Machine-learning estimates, not calculations

MgO (magnesium oxide) (Fm-3m), Mn diffusing interstitially, rock-salt, +1 charge state | ML-r2SCAN | migration barrier 0.66 eV
C (Fd-3m), Sb diffusing interstitially, diamond-cubic, +3 charge state | ML-HSE06 | migration barrier 6 eV
SiC (F-43m), Ti diffusing interstitially, 3C, +2 charge state | estimated r2SCAN | migration barrier 2.43 eV
Al2O3 (R-3c), W migration by the interstitial mechanism, corundum, charge +1 | ML-HSE06 | migration barrier 2.86 eV
SiGe (F-43m), Mg diffusing interstitially, ordered zinc-blende, neutral | ML-estimated r2SCAN | migration barrier 1.41 eV
CdTe (cadmium telluride) (F-43m), v_Cd-mediated C_Cd diffusion, zinc-blende, neutral | ML-HSE06 | migration barrier 2.41 eV
GeO2 (P42/mnm), Se migration by the interstitial mechanism, rutile, charge +1 | surrogate r2SCAN | migration barrier 0.82 eV
LiTaO3 (lithium tantalum oxide) (R3c), Na diffusing interstitially, rhombohedral, +1 charge state | surrogate HSE06 | migration barrier 1.41 eV
ZnS (zinc sulfide) (F-43m), v_Zn-mediated Sn_Zn diffusion, zinc-blende, neutral | surrogate r2SCAN | migration barrier 1.61 eV
TiO2 (titanium oxide) (I41/amd), Ga diffusing interstitially, anatase, +1 charge state | ML-estimated HSE06 | migration barrier 1.06 eV
Cu2O (Pn-3m), N migration by the interstitial mechanism, cuprite, charge -1 | ML-r2SCAN | migration barrier 1.02 eV
GaP (gallium phosphide) (F-43m), v_P-mediated Si_P diffusion, zinc-blende, -1 charge state | estimated r2SCAN | migration barrier 2.72 eV